According to ML-r2SCAN, the (0 1 1) facet of orthorhombic SrGe2SnSe4 (space group C2221, no. 20) has an ionization energy of 5.0 eV. According to ML-r2SCAN+rVV10, the (110) surface of C8H8Cd2N16 (space group P21/c) has an ionization energy of 6.2 eV. At the ML-r2SCAN level, the (1 1 0) facet of tetragonal Ga2GeTe (space group I-42d, no. 122) shows an ionization energy of 4.8 eV. According to ML-r2SCAN+rVV10, the (0001) facet of rhombohedral Dy2GeBr2 (space group R-3m, no. 166) (remark: 4f levels left out) has an ionization energy of 4.7 eV.